Estimated by a model fitted to DFT

We ran ML-predicted HSE06 hybrid DFT on the (Si(La) + Crᵢ) complex in hexagonal La₂O₃ (P3̄m1) and found that its E_b for Si(La)⁺ + Crᵢ³⁺ → (Si(La)–Crᵢ)⁴⁺ (positive if bound) is 0.7 eV.
When the (Ba(Ga) + C(O)) complex in beta-Ga₂O₃ (C2/m) is calculated with estimated HSE06 hybrid DFT (remark: shallow levels aren't counted), the transition level ε(0/-) measured from the VBM is 3.56 eV.
We ran surrogate HSE06 hybrid DFT on a vacancy of C next to interstitial Ni in C (Fd-3m) (remark: shallow levels aren't counted) and found that its transition level ε(0/-) measured from the VBM is 2.6 eV.
We ran surrogate HSE06 hybrid DFT on the (In(Si) + Feᵢ) complex in sinoite (Si₂N₂O) (remark: shallow levels aren't counted) and found that its transition level ε(0/-) measured from the VBM is 4.25 eV.
We ran estimated HSE06 hybrid DFT on the (Mo(Be) + Hᵢ) complex in wurtzite BeO and found that its E_b for Mo(Be)²⁻ + Hᵢ⁻ → (Mo(Be)–Hᵢ)³⁻ (positive if bound) is 0.14 eV.
When the (Ta(Sn) + Niᵢ) complex in tetragonal rutile SnO₂ is calculated with surrogate HSE06 hybrid DFT, the E_b for neutral defects (positive if bound) is 0.17 eV.
We ran surrogate HSE06 hybrid DFT on La on In's site next to O on P's site in zinc-blende InP (F-43m) and found that its E_b for Fermi level at the valence band maximum (positive if bound) is 0.71 eV.
When interstitial C diffusion in ZrSiO₄ (I4₁/amd) (zircon-type, net charge +4) is calculated with surrogate HSE06 hybrid DFT, the migration barrier is 1.89 eV.
When interstitial I diffusion in Si₃N₄ (P6₃/m) (β-phase, singly positive) is calculated with ML-estimated r2SCAN meta-GGA, the migration barrier is 0.21 eV.
When the (Sn(Si) + Cᵢ) complex in alpha-quartz SiO₂ is calculated with surrogate HSE06 hybrid DFT, the E_b for Fermi level at the conduction band minimum (positive if bound) is 0.13 eV.
We ran ML-estimated HSE06 hybrid DFT on the (Al(Ti) + Beᵢ) complex in anatase (TiO₂) and found that its E_b for neutral defects (positive if bound) is 3.35 eV.
We ran estimated HSE06 hybrid DFT on the (W(Ga) + Fᵢ) complex in wurtzite GaN and found that its E_b for W(Ga)²⁺ + Fᵢ⁻ → (W(Ga)–Fᵢ)⁺ (positive if bound) is 1.34 eV.
When the (N(O) + W(Al)) complex in alpha-Al₂O₃ is calculated with estimated HSE06 hybrid DFT (remark: shallow levels aren't counted), the transition level ε(2+/+) measured from the VBM is 2.99 eV.
When the (Sc(Zr) + W(Zr)) complex in baddeleyite (ZrO₂) is calculated with ML-HSE06 hybrid DFT, the E_b for Sc(Zr)⁻ + W(Zr)⁺ → (Sc(Zr)–W(Zr))⁰ (positive if bound) is 0.31 eV.
When Ga on Ca's site next to interstitial N in CaF2 (Fm-3m) is calculated with surrogate HSE06 hybrid DFT, the E_b for Ga(Ca)⁺ + Nᵢ⁻ → (Ga(Ca)–Nᵢ)⁰ (positive if bound) is 1.56 eV.
When the (Ge(Ti) + V(Sr)) complex in tetragonal SrTiO₃ is calculated with ML-HSE06 hybrid DFT, the E_b for Ge(Ti)⁰ + V(Sr)⁰ + h⁺ → (Ge(Ti)–V(Sr))⁺ (positive if bound) is 0.29 eV.